Estimates from a network trained on simulations (not first-principles results):

Compound  Functional  Remark  Contact angle [degrees]
Sn(100)/Al-terminated aluminium diboride-type AlB$_{2}$(10$\bar{1}$4) interface  ML-r2SCAN+rVV10  this method failed a lab check  1